Estimates for ideal, clean interfaces

| crystal | theory | remark | work of separation [J/m²] |
|---|---|---|---|
| P63/mmc SrCuAs(10-10) on Fm-3m MgO(100) | ML-r2SCAN+rVV10 | - | 0.66 |
| MgF2(101) (P4_2/mnm)/NiF2(101) (P4_2/mnm) | ML-r2SCAN+rVV10 | - | 2.06 |
| TbN(100) (Fm-3m)/CdSnAs2(110) (I-42d) | ML-r2SCAN+rVV10 | - | 0.75 |
| PrMg(110) (Pm-3m)/PrHg(111) (Pm-3m) | ML-r2SCAN+rVV10 | - | 1.77 |
| F-43m NiMnSb(111) on P63/mmc Os(10-10) | ML-r2SCAN+rVV10 | - | 4.41 |
| MoO2(100) (P2_1/c)/MgCN2(01-12) (R-3m) | ML-r2SCAN+rVV10 | this method failed a lab check: work of separation | 1.37 |
| Pd2Si(0001) (P-62m)/IrGe4(0001) (P3_121) | ML-r2SCAN+rVV10 | - | 3.12 |
| Zr(0001) (P6_3/mmc)/PtSn(10-11) (P6_3/mmc) | ML-r2SCAN+rVV10 | - | 3.75 |
| LaCd(111) (Pm-3m)/GeO2(10-10) (P3_121) | ML-r2SCAN+rVV10 | this method failed a lab check: work of separation | 3.87 |
| I41/a CaWO4(101) on R-3m CdCl2(0001) | ML-r2SCAN+rVV10 | - | 0.28 |
| Cr3C2(001) (Pnma)/CoF2(100) (P4_2/mnm) | ML-r2SCAN+rVV10 | this method failed a lab check: work of separation | 1.73 |
| YMg(110) (Pm-3m)/Nb5Se4(110) (I4/m) | ML-r2SCAN+rVV10 | - | 1.81 |
| TlErS2(0001) (R-3m)/Ge(111) (Fd-3m) | ML-r2SCAN+rVV10 | - | 0.57 |
| NbB(001) (Cmcm)/CoSi2(110) (Fm-3m) | ML-r2SCAN+rVV10 | - | 3.8 |
| MgBr2(0001) (P-3m1)/SrV2O6(001) (Pnma) | ML-r2SCAN+rVV10 | - | 0.19 |
| Fm-3m PtSn2(110) on Pnma MoO3(100) | ML-r2SCAN+rVV10 | this method failed a lab check: work of separation | 0.42 |
| Fm-3m La(111) on P-3m1 CaMg2Sb2(0001) | ML-r2SCAN+rVV10 | this method failed a lab check: work of separation | 1.32 |
| SrMg(100) (Pm-3m)/ZrCoBi(110) (F-43m) | ML-r2SCAN+rVV10 | this method failed a lab check: work of separation | 1.99 |
| P4/mcc NbTe4(111) on F-43m CdTe(111)B | ML-r2SCAN+rVV10 | this method failed a lab check: work of separation | 0.53 |
| Mo3Ga(100) (Pm-3n)/Ta(100) (Im-3m) | ML-r2SCAN+rVV10 | - | 4.91 |
| Pnma TiSi(001) on P63/mmc Li3P(0001) | ML-r2SCAN+rVV10 | this method failed a lab check: work of separation | 1.16 |
| Pt6Si5(001) (P2_1/m)/ScSb(100) (Fm-3m) | ML-r2SCAN+rVV10 | - | 1.96 |
| Ru7B3(10-10) (P6_3mc)/InSbS3(001) (Pnma) | ML-r2SCAN+rVV10 | this method failed a lab check: work of separation | 2.38 |
| NdHg(110) (Pm-3m)/Mg(0001) (P6_3/mmc) | ML-r2SCAN+rVV10 | - | 1.47 |
| Ti5Si4(001) (P4_12_12)/YPtSb(110) (F-43m) | ML-r2SCAN+rVV10 | this method failed a lab check: work of separation | 2.32 |
| Pbcn W2C(010) on Pm-3n Nb3Pt(110) | ML-r2SCAN+rVV10 | - | 5.42 |
| LaPb3(111) (Pm-3m)/TiTe2(0001) (P-3m1) | ML-r2SCAN+rVV10 | - | 0.63 |
| V3S(110) (I-42m)/Ir2Si(010) (Pnma) | ML-r2SCAN+rVV10 | - | 3.75 |
| Pd7Se4(110) (P2_12_12)/AuZn(110) (Pm-3m) | ML-r2SCAN+rVV10 | - | 2.05 |
| Sb(01-15) (R-3m)/Cu(111) (Fm-3m) | ML-r2SCAN+rVV10 | - | 1.54 |
| Pm-3m ScPd3(100) on Pnma ZrPtGe(001) | ML-r2SCAN+rVV10 | - | 3.37 |
| Cu(110) (Fm-3m)/Rh2S3(010) (Pbcn) | ML-r2SCAN+rVV10 | this method failed a lab check: work of separation | 2.43 |